Within ML-DFT (r2SCAN), Si/Pt site exchange in Pt4Si in P213, No. 198 (charge: 0) is found to have a swap energy ΔE_swap for two nearby atoms of 2.2 eV.

Within ML-DFT (r2SCAN), Al and Ga on each other's sites in GaAlP2 in P-4m2 (charge: 0) is found to have a swap energy ΔE_swap for two nearby atoms of 0.0 eV.

Within ML-DFT (r2SCAN), La and Ga on each other's sites in Ba2LaGaSi3Ge2O15 in P-1 (charge: 0) is found to have a swap energy ΔE_swap for two nearby atoms of 2.8 eV.

Within ML-r2SCAN+rVV10, Ge/Te site exchange in Ge4TeS3 in R3m, No. 160 (charge: 0) is found to have a swap energy ΔE_swap for two nearby atoms of 1.2 eV.